Estimates for ideal, clean interfaces

{"compound": "Mo (110)/NiGe (011) interface", "method": "ML-r2SCAN+rVV10", "work of interfacial separation [J m⁻²]": 3.39}
{"compound": "Fe2B (101)/tetragonal MoO2 (001) interface", "method": "ML-r2SCAN+rVV10", "work of interfacial separation [J m⁻²]": 2.15}
{"compound": "HfW2 (100)/Ar (111) interface", "method": "ML-r2SCAN+rVV10", "remark": "this method failed a lab check: work of separation", "work of interfacial separation [J m⁻²]": 0.28}
{"compound": "Ni3Sn4 (001)/Ru (10-11) interface", "method": "ML-r2SCAN+rVV10", "work of interfacial separation [J m⁻²]": 3.51}
{"compound": "Bi2Ir2O7 (111)/InSe (0001) [P63/mmc] interface", "method": "ML-r2SCAN+rVV10", "remark": "this method failed a lab check: work of separation", "work of interfacial separation [J m⁻²]": 0.35}
{"compound": "I4/mcm Hf2Si(101) on I4/mmm Ba2HfS4(110)", "method": "ML-r2SCAN+rVV10", "remark": "this method failed a lab check: work of separation", "work of interfacial separation [J m⁻²]": 1.62}
{"compound": "cubic GaN (111)A/SrZnO2 (100) interface", "method": "ML-r2SCAN+rVV10", "work of interfacial separation [J m⁻²]": 1.72}
{"compound": "Fm-3m Cs2ZrCl6(111) on Pmn21 Cu2MgSiS4(010)", "method": "ML-r2SCAN+rVV10", "work of interfacial separation [J m⁻²]": 0.27}
{"compound": "Gd3GaO6 (110)/SiS2 (010) interface", "method": "ML-r2SCAN+rVV10", "work of interfacial separation [J m⁻²]": 0.29}
{"compound": "Ni3Ge (110)/GaAsO4 (01-12) interface", "method": "ML-r2SCAN+rVV10", "remark": "this method failed a lab check: work of separation", "work of interfacial separation [J m⁻²]": 1.55}
{"compound": "fcc Co (111)/K (110) interface", "method": "ML-r2SCAN+rVV10", "work of interfacial separation [J m⁻²]": 1.12}
{"compound": "PtSn2 (110)/V2O5 (001) interface", "method": "ML-r2SCAN+rVV10", "remark": "this method failed a lab check: work of separation", "work of interfacial separation [J m⁻²]": 0.68}
{"compound": "CuAu3 (100)/HfRu (100) interface", "method": "ML-r2SCAN+rVV10", "work of interfacial separation [J m⁻²]": 4.09}
{"compound": "Pm-3m HfRu(110) on Fm-3m Cu(100)", "method": "ML-r2SCAN+rVV10", "work of interfacial separation [J m⁻²]": 3.6}
{"compound": "Nd2O2S (0001)/YTaO4 (010) interface", "method": "ML-r2SCAN+rVV10", "work of interfacial separation [J m⁻²]": 1.24}
{"compound": "PtAl (111)/Ba2NF (01-12) interface", "method": "ML-r2SCAN+rVV10", "remark": "this method failed a lab check: work of separation", "work of interfacial separation [J m⁻²]": 1.53}